# Surrogate-model predictions for possibly hypothetical materials

PuCe<sub>2</sub>Rb<sub>3</sub>S<sub>6</sub> (space group C2/m, No. 12) by ML-DFT-HSE06 => predicted band gap 2.73 eV
Nb<sub>2</sub>Bi<sub>24</sub>O<sub>41</sub> (space group P222, No. 16), (102) surface, from the bulk band edges by ML-DFT-r2SCAN => ionization energy 5.21 eV
Ca4BePd3Rh3Au (space group Pnma) by ML-DFT-r2SCAN => bulk modulus 95 GPa
amorphous Co42Ta47Nb11 by ML-DFT-r2SCAN (remark: a learned potential made the glass) => formation energy 0.06 eV/atom
GaTaSb (space group P4/nmm, No. 129), (001) surface by ML-DFT-PBEsol => work function 4.74 eV
Ni(100) contact to 1L WSSe (Se side down) by ML-r2SCAN+rVV10 with HSE06 band edges (remark: this method failed a lab check) => electron barrier 0.98 eV
BaN<sub>6</sub> (space group P2<sub>1</sub>/m, No. 11), (001) surface, from the bulk band edges by ML-DFT-HSE06 => ionization energy 6.97 eV
Ca6Ta4Pb3O20 (space group Pmmn), at 300 K by ML-DFT-r2SCAN => isotopically pure lattice thermal conductivity 1.64 W/(m K)
P63mc AlN(11-20) on P63/mmc MoTe2(0001), fit 2 by ML-r2SCAN+rVV10 (remark: this method failed a lab check) => work of separation 0.42 J/m²
YLuO<sub>3</sub>/PbTiO<sub>3</sub> heterostructure, coherently strained to (001)-oriented NaNbO<sub>3</sub> by an ML model of a dielectric-dependent hybrid + spin-orbit coupling (remark: this method failed a lab check) => electron barrier from the first layer into the second -3.39 eV
Be<sub>3</sub>ZnSe<sub>4</sub> (space group P-43m, No. 215), substitutional Al impurity at the Zn site by ML-r2SCAN with HSE06 band edges (remark: further charges may be stable) => transition level above valence band (+1/0) 3.41 eV
Pt<sub>4</sub>Pd<sub>4</sub>MoCr<sub>2</sub> (space group P-1, No. 2) by ML-DFT-r2SCAN => predicted band gap 0.00 eV
amorphous Zn-P-In-O (cation ratio Zn:P:In = 35:33:32) by ML-DFT-r2SCAN (remark: a learned potential made the glass) => static dielectric constant 10.5
crystalline WZrC<sub>2</sub> in contact with a-HfO<sub>2</sub> by ML-DFT-r2SCAN (remark: a learned potential made the glass; this method failed a lab check) => effective work function 4.00 eV
TiNi/Si(111) interface, with segregated Sc by ML-r2SCAN with HSE06 band edges (remark: this method failed a lab check) => electron barrier 0.28 eV
Ti6C2N (space group C2/m), (13-1) surface by ML-DFT-r2SCAN => surface energy 2.24 J/m2